About these data: all values are estimated by a machine-learned model of the named method and are neither calculated nor measured. Some random noise has been added.

Turning to the Ni(111)/tetragonal zirconia-type ZrO2(001) stack with 5.2e14 Mn atoms per square centimetre between the layers (remark: not checked against measurements), the ML-r²SCAN interfacial work of separation amounts to about 1.30 J/m^2.
We consider the Ag(111)/SnO2(100) junction incorporating O impurities at 7.9e14 cm⁻² (remark: this method failed a lab check: a work of adhesion's change between two substrates), for which the ML-r²SCAN+rVV10 relaxed work of separation is 1.07 J/m^2.
Our ML-r²SCAN+rVV10 estimate of the interfacial work of separation (both surfaces relaxed, impurity retained by the one that binds it more strongly) for an overlayer of Cd(0001) on Al-terminated Ti2AlN(0001) with 7.5e14 atoms/cm² of P at the buried interface (remark: this method has passed no lab check, and failed one on pairs that react) is 0.83 J/m^2.
Based on ML-r²SCAN+rVV10, the relaxed interfacial work of separation for the RuAl(110)-on-WB(112) interface carrying F at a dose of 7.8e14 cm^-2 (remark: this method has passed no lab check, and failed one on pairs that react) is estimated at 0.8 J/m^2.
